Ti4Pd3Cu4 (Immm), (112) surface by ML-GGA-PBEsol → workfunction 4.42 eV